Estimated by a model fitted to DFT

ML-estimated HSE06 run on sapphire (Al2O3), V_Al defect immediately neighbouring Fe on the Al sublattice (remark: shallow levels aren't counted) finished: ε(+2/+1) referenced to the valence band edge = 0.61 eV
ML-estimated HSE06 run on bixbyite In2O3, Y_In-C_i complex finished: pair binding energy for a Fermi level at the host's own trapped hole's level = -1.73 eV
estimated HSE06 run on rutile GeO2, Ca_Ge-Cl_O pair (remark: shallow levels aren't counted) finished: transition level above valence band (+2/+1) = 0.02 eV
estimated r2SCAN run on Si (Fd-3m), interstitial Pt diffusion, diamond-cubic, charge +1 finished: long-range migration barrier = 0.3 eV
ML-predicted HSE06 run on C (Fd-3m), complex of a Sn atom occupying a C site and an extra, interstitial Cr atom (remark: shallow levels aren't counted) finished: transition level above valence band (0/-1) = 4.54 eV
ML-predicted HSE06 run on alpha-quartz SiO2 (P3221), complex of O substituting for Si and an extra, interstitial Li atom (remark: shallow levels aren't counted) finished: +2/+1 level relative to the VBM = 0.73 eV
ML-HSE06 run on polar orthorhombic HfO2 (Pca21), one Ta atom in place of a host Hf atom as a nearest neighbour of the Ca_Hf substitutional defect finished: association energy for Ca_Hf(-2) + Ta_Hf(-4) → Ca_Hf–Ta_Hf(-6) = -1.01 eV
ML-predicted HSE06 run on wurtzite AlN (P63mc), nearest-neighbor pair of an O_i interstitial and substitutional Mo on the Al sublattice finished: reaction energy gain for Mo_Al(+1) + O_i(0) → Mo_Al–O_i(+1) = 1.25 eV
estimated HSE06 run on beta-Si3N4, Be_Si substitution paired with P at a Si site finished: stabilization energy of the pair in Be_Si(-2) + P_Si(+1) → Be_Si–P_Si(-1) = 1.48 eV
estimated r2SCAN run on Cu2O (Pn-3m), interstitial Au atoms [+1], cuprite finished: migration energy = 0.55 eV
ML-HSE06 run on diamond-cubic Ge (Fd-3m), one Mn atom in an interstitial position directly beside one Li atom in an interstitial position finished: equilibrium binding energy at mid-gap = 0.08 eV
estimated HSE06 run on zinc-blende ZnS, Mn_i-Zn_i complex finished: binding energy at E_F = mid-gap = -0.43 eV